ML-DFT (r2SCAN) predicts that NbV3Ga2 in C2/m has a universal anisotropy index of 1.78.
ML-DFT (r2SCAN) gives SrMgPdZn2 in No. 44 a universal anisotropy index of 0.41.
ML-DFT (r2SCAN) gives La2IrZr in P21/m a universal anisotropy index of 0.93.
ML-r²SCAN+U predicts that VHg6Br8O4F2 in No. 164 has a universal anisotropy index of 1.90.